Approximate values: calculated results with some random noise added.

For Cd on Ga's site next to Si on Ga's site in wurtzite GaN (P63mc), we find the approximate HSE06 pair binding energy (neutral pair from neutral constituents, positive = bound) to be 3.43 eV.
Question: For the complex formed by a missing Ga atom and a N dopant on an O site in monoclinic gallium(III) oxide (remark: N_O–v_Ga can rearrange into a lower defect; v_Ga can rearrange into a lower defect), what is the pair binding energy (neutral pair from neutral constituents, positive = bound) in approximate HSE06? Answer: about 3.62 eV.
The approximate HSE06 data give the pair binding energy (neutral pair from neutral constituents, positive = bound) for the complex formed by an In dopant on a Ga site and a Ga antisite on the As site in gallium arsenide as 0.48 eV.
Estimated pair binding energy (neutral pair from neutral constituents, positive = bound) for F on O's site next to a vacancy of Ti in tetragonal SrTiO3 (I4/mcm) (remark: sensitive to the host's soft mode; the perfect host can distort, which the reference lacks; the host may rearrange around F_O–v_Ti(0); F_O–v_Ti can rearrange into a lower defect; the host may rearrange around v_Ti(0); v_Ti can rearrange into a lower defect) (approximate HSE06): 2.52 eV.
We consider the complex formed by C at an interstitial site and As at a substitutional site in silicon, for which the approximate HSE06 pair binding energy (neutral pair from neutral constituents, positive = bound) is 0.37 eV.
For the pair binding energy (neutral pair from neutral constituents, positive = bound) of the complex formed by a Zn dopant on a Ga site and a Mg dopant on a Ga site in gallium nitride, approximate HSE06 yields 0.22 eV.
Within approximate HSE06, the pair binding energy (neutral pair from neutral constituents, positive = bound) for F on O's site next to Mg on Si's site in α-quartz SiO2 (P3221) (remark: the host may rearrange around F_O(0); the host may rearrange around Mg_Si(0)) comes to about 6.43 eV.
